Machine-learning estimates, not calculations

Crystal & Symmetry & System & Theory & Result \\
\hline
alpha-aluminium oxide & R$\bar{3}$c & Be substitutional on Al adjacent to a Fe substitutional on Al (BeAl–FeAl) & ML-estimated HSE06 & E$_{b}$ for p-type limit, E$_{F}$ = E$_{v}$ (positive means attraction) -0.64 eV \\
zinc-blende SiGe & F$\bar{4}$3m & Sn substitutional on Ge adjacent to the Be interstitial (Sn$_{Ge}$–Be$_{i}$), an ordered alloy & surrogate HSE06 & E$_{b}$ for Sn$_{Ge}^{0}$ + Be$_{i}^{2+}$ -> (Sn$_{Ge}$-Be$_{i}$)$^{2+}$ (positive means attraction) 0.1 eV \\
zinc(II) selenide & - & Ga substitutional on Zn adjacent to the Cl interstitial (Ga$_{Zn}$–Cl$_{i}$) & estimated HSE06 & E$_{b}$ for neutral pair from neutral constituents (positive means attraction) 2.31 eV \\
α-quartz silicon dioxide & P3$_{2}$21 & N substitutional on O adjacent to the N interstitial (N$_{O}$–N$_{i}$) & estimated HSE06 & E$_{b}$ for N$_{O}^{1+}$ + N$_{i}^{1+}$ -> (N$_{O}$-N$_{i}$)$^{2+}$ (positive means attraction) 2.17 eV \\
elemental silicon & - & substitutional P adjacent to the Li interstitial (P$_{Si}$–Li$_{i}$) & ML-estimated HSE06 & E$_{b}$ for E$_{F}$ = E$_{v}$ + E$_{g}$/2 (positive means attraction) -0.55 eV \\
wurtzite GaN & P63mc & P on N's site next to Ta on Ga's site & surrogate HSE06 & E$_{b}$ for neutral pair from neutral constituents (positive means attraction) 0.33 eV \\
CuAu-I ordered InGaAs2 & P-4m2 & C on Ga's site next to interstitial Ni, an ordered alloy & surrogate HSE06 & E$_{b}$ for C$_{Ga}^{1+}$ + Ni$_{i}^{0}$ -> (C$_{Ga}$-Ni$_{i}$)$^{1+}$ (positive means attraction) 0.31 eV \\
monoclinic hafnium dioxide & - & Cu interstitial adjacent to the Cu interstitial (Cu$_{i}$–Cu$_{i}$) & estimated HSE06 & E$_{b}$ for Cu$_{i}^{1+}$ + Cu$_{i}^{1+}$ -> (Cu$_{i}$-Cu$_{i}$)$^{2+}$ (positive means attraction) 0.14 eV \\
monoclinic ZrO2 & P21/c & Ba on Zr's site next to Cl on O's site & ML-predicted HSE06 & E$_{b}$ for neutral pair from neutral constituents (positive means attraction) 4.01 eV \\
beta-trisilicon tetranitride & - & As substitutional on Si adjacent to a native N interstitial (As$_{Si}$–N$_{i}$) & ML-estimated HSE06 & E$_{b}$ for As$_{Si}^{1-}$ + N$_{i}^{1-}$ -> (As$_{Si}$-N$_{i}$)$^{2-}$ (positive means attraction) 1.52 eV \\
4H-SiC & P63mc & F on Si's site next to interstitial F & ML-estimated HSE06 & E$_{b}$ for F$_{Si}^{0}$ + F$_{i}^{1-}$ -> (F$_{Si}$-F$_{i}$)$^{1-}$ (positive means attraction) 2.16 eV \\
wurtzite ZnO & P63mc & Ge on Zn's site next to La on Zn's site & estimated HSE06 & E$_{b}$ for E$_{F}$ = E$_{v}$ + E$_{g}$/2 (positive means attraction) -0.77 eV \\